* Cmcm La3TaO7(110) on I4/mmm Ca4P2O(101): ML-r2SCAN+rVV10 with HSE06 band edges ΔE_v (La3TaO7 relative to Ca4P2O) -2.7 eV
* Pm-3m BaSnO3(100)/Cmcm Sr3Sn2O7(100) heterojunction: ML-r2SCAN+rVV10 with HSE06 band edges ΔE_v (BaSnO3 relative to Sr3Sn2O7) 0.0 eV
* P21/c NdCuS2(001)/P-3m1 La2O2S(0001) heterojunction: ML-r2SCAN+rVV10 with HSE06 band edges (remark: 4f levels left out) ΔE_v (NdCuS2 relative to La2O2S) 1.0 eV
* P-31m SrSb2O6(11-20)/P-3m1 Nd2O2Se(0001) heterojunction: ML-r2SCAN+rVV10 with HSE06 band edges (remark: 4f levels left out) ΔE_v (SrSb2O6 relative to Nd2O2Se) -2.9 eV